Values estimated by a neural network for known or invented materials (not simulated directly):

ML-r2SCAN+rVV10 run on Sb(O2)F2 [C2/m, No. 12] finished: hole effective mass = 12.9 m₀